Compound  Symmetry  Case  Functional  Remark  Result
Cu3Ga gate electrode on a-HfO2, interfacial oxygen 4.5 nm⁻²  -  -  ML-DFT (r2SCAN)  a learned potential made the glass; this method failed a lab check  metal gate effective work function 4.90 eV
PuNiSb  #139  -  ML-DFT (r2SCAN)  -  ħω_p 1.86 eV
NaHo2(SO4)2F3  #15  -  ML-DFT (r2SCAN)  without LO-TO splitting  ω_max(Γ) 1203 cm^-1
C9H14N4O3  #7  -  ML-r²SCAN+rVV10  -  electron band mass 7.1 m_e
Er2ZnS4  Pnma  Si on S's site  an ML model of the study of a defect (r²SCAN, against HSE06's band edges)  further charges may be stable  defect formation energy at mid-gap under the most favorable growth conditions 3.35 eV
Lu2UO6  P321  (30-32) surface  ML-DFT (r2SCAN)  -  γ_surf 1.12 J/m^2
ordered InAs0.5P0.5 (11-20) surface  #160  -  an ML model of the study of adsorption in HSE06+D4 (starting from r²SCAN's structures)  -  HSE06-D4 Ead of S -0.17 eV
ordered Mg0.5Zn0.5O (110) surface  #26  from the bulk band edges  ML-hybrid DFT (HSE06)  -  valence band maximum below the vacuum level 6.95 eV
Ba0.5Ca0.5Hf0.25Sn0.75O3/SrHfO3 heterojunction on a (001) PrScO3 substrate  -  -  an ML model of a dielectric-dependent hybrid + spin-orbit coupling  this method failed a lab check  band offset VBM(first layer) − VBM(second layer) -0.20 eV
FrFeCr2O8  #147  -  ML-r²SCAN+U  -  electron band mass 3.1 m_e
YGG (Y3Ga5O12)  -  Y_O defect, under the most favorable growth conditions for the defect  ML-r²SCAN with HSE06 band edges  further charges may be stable  defect formation enthalpy with the Fermi energy at midgap 3.70 eV
amorphous (SiO2)0.599(MgO)0.386(Y2O3)0.015  -  -  an ML model of a learned potential  -  density 2.59 g cm⁻³